Estimated by a model fitted to DFT

When a film of hexagonal NbB2(0001) on cubic TaN(100) is calculated with surrogate r2SCAN+rVV10, the ideal work of separation (W_sep) is 3.6 J m⁻². When I-42d MgGeAs2(001) on I4/mmm SnF4(001) is calculated with surrogate r2SCAN+rVV10, the ideal work of separation (W_sep) is 0.7 J m⁻². When Cmcm CaAg(111) on I41/amd NbBO4(110) is calculated with surrogate r2SCAN+rVV10 (remark: this method failed a lab check: work of separation), the ideal work of separation (W_sep) is 1.6 J m⁻². We ran surrogate r2SCAN+rVV10 on R-3m Bi2Te3(0001) on Pnma Sb2S3(100) and found that its ideal work of separation (W_sep) is 0.2 J m⁻².